## BaBr<sub>5</sub>Cs<sub>2</sub> (space group P4/mmm)
ML-r2SCAN+U+rVV10 results
electron effective mass: 5.4 mₑ

## amorphous Se65Al35 oxynitride with 29% N
ML-hybrid DFT (HSE06) results
remark: a learned potential made the glass
predicted band gap (tail states included): 3.44 eV